Machine-learning estimates, not calculations

| Crystal | Space group | Case | Theory | Remark | Result |
|---|---|---|---|---|---|
| baddeleyite-type HfO2 | - | single Na interstitial in the first coordination shell of an extra Na atom between lattice sites | estimated HSE06 | shallow levels aren't counted | ε(+2/0) referenced to the valence band edge 5.16 eV |
| β-Si3N4 | - | nearest-neighbor pair of an extra, interstitial Be atom and substitutional P on the Si sublattice | ML-predicted HSE06 | shallow levels aren't counted | location of ε(+1/0) above the valence band edge 3.65 eV |
| anatase TiO2 | - | F_O-Zn_Ti complex | surrogate HSE06 | shallow levels aren't counted | transition level above valence band (+1/-1) 1.07 eV |
| wurtzite AlN | P63mc | Li on Al's site next to interstitial C | estimated HSE06 | shallow levels aren't counted | -2/-4 ionization level above the VBM 5.05 eV |
| wurtzite GaN | P63mc | Si_Ga substitution paired with a Cr atom at an interstitial site | surrogate HSE06 | shallow levels aren't counted | +4/+3 level, VBM-referenced 0.12 eV |
| α-Al2O3 | R-3c | nearest-neighbour pair of one Be atom in place of a host Al atom and Cl on the O sublattice | surrogate HSE06 | shallow levels aren't counted | +3/+2 level relative to the VBM 0.04 eV |
| wurtzite ZnO | - | P_O-Te_O complex | ML-predicted HSE06 | shallow levels aren't counted | energy of the +1/0 transition above the valence band top 1.43 eV |
| cubic Sc2O3 | Ia-3 | interstitial H next to interstitial vanadium (V, which isn't a vacancy) | estimated DFT-HSE06 | shallow levels aren't counted | (0/-) acceptor level above the valence band 5.12 eV |
| rutile SnO2 | P42/mnm | vacancy on the tin site beside silicon on the tin site | surrogate HSE06 | shallow levels aren't counted | (-3/-4) level measured from the valence band maximum 2.61 eV |
| tetragonal SrTiO3 | I4/mcm | Ag_Ti-Cu_i pair | ML-HSE06 | shallow levels aren't counted | (+1/0) level measured from the valence band maximum 1.09 eV |
| α-quartz SiO2 | P3221 | V_O vacancy next to a Na atom at an interstitial site | ML-estimated HSE06 | shallow levels aren't counted | transition level above valence band (+1/0) 6.03 eV |
| β-Ga2O3 | - | Na_Ga-Sn_Ga complex | ML-HSE06 | shallow levels aren't counted | thermodynamic charge transition level (+2/+1) from the valence band 0.38 eV |
| bixbyite In2O3 | - | nearest-neighbour configuration of the Al_In substitutional defect and S on the O sublattice | surrogate HSE06 | shallow levels aren't counted | transition level above valence band (+6/+4) 0.69 eV |
| cuprite (Cu2O) | - | Fe on Cu's site next to a vacancy of O | ML-HSE06 | shallow levels aren't counted | (0/-1) level measured from the valence band maximum 2.01 eV |
| rock-salt MgO | - | nearest-neighbour configuration of Cl at an interstitial site and an interstitial Li atom | ML-HSE06 | shallow levels aren't counted | ε(+2/+1) above the valence band maximum 2.78 eV |
| monoclinic ZrO2 | P21/c | Ag on Zr's site next to Na on Zr's site | ML-estimated HSE06 | shallow levels aren't counted | -1/-2 charge-state transition energy above the VBM 1.03 eV |
| 2H-MoS2 | P63/mmc | Si on Mo's site next to Ti on Mo's site | ML-predicted HSE06 | shallow levels aren't counted | position of the -1/-2 level above the VBM 0.59 eV |
| h-BN | P63/mmc | one Ti atom in place of a host B atom with substitutional Se on the N site as its nearest neighbour | ML-predicted HSE06 | shallow levels aren't counted | transition level for +2/+1 relative to the VBM 1.37 eV |
| diamond | - | Au on C's site next to Br on C's site | ML-estimated HSE06 | shallow levels aren't counted | 0/-1 charge-state transition energy above the VBM 2.94 eV |
| diamond-cubic Ge | Fd-3m | complex of a Ge vacancy and interstitial C | estimated HSE06 | shallow levels aren't counted | ε(0/-1) above the valence band maximum 0.32 eV |
| 4H-SiC | - | N_C substitutional defect paired with Cl at a site normally held by C at nearest-neighbour distance | surrogate HSE06 | shallow levels aren't counted | ε(+3/+2) referenced to the valence band edge 1.57 eV |
| hafnon, HfSiO4 | - | As at a site normally held by Si as a nearest neighbour of interstitial Fe | ML-predicted HSE06 | shallow levels aren't counted | E(-1/-3) − E_VBM 6.37 eV |
| Hf0.5Zr0.5O2 in hafnia's polar orthorhombic form, with Hf and Zr in alternate (001) planes | - | nearest-neighbor pair of substitutional nitrogen on the oxygen sublattice and a beryllium atom occupying a hafnium site | ML-predicted HSE06 | shallow levels aren't counted | ε(+1/0) referenced to the valence band edge 2.51 eV |
| hexagonal La2O3 | - | nearest-neighbor pair of an extra, interstitial beryllium atom and zirconium on the lanthanum site | estimated HSE06 | shallow levels aren't counted | energy of the 0/-1 transition above the valence band top 4.82 eV |
| zinc-blende AlAs | - | nearest-neighbor pair of a Mn interstitial and a Li_Al substitution | surrogate HSE06 | shallow levels aren't counted | thermodynamic 0/-1 level above the valence band 1.2 eV |
| zinc-blende GaP | - | N substituting for P in the first coordination shell of Zr occupying one Ga site | ML-estimated HSE06 | shallow levels aren't counted | thermodynamic 0/-1 level above the valence band 1.95 eV |
| rhombohedral perovskite LaAlO3 | - | Na on Al's site next to Ti on Al's site | ML-predicted HSE06 | shallow levels aren't counted | position of the +2/+1 level above the VBM 0.25 eV |
| rutile GeO2 | - | vacant Ge site beside a Sr_Ge substitution | estimated HSE06 | shallow levels aren't counted | transition level above valence band (-5/-6) 3.07 eV |
| ZrSiO4 | I41/amd | vacancy of O next to interstitial Na | ML-predicted HSE06 | shallow levels aren't counted | transition level above valence band (+3/+1) 2.93 eV |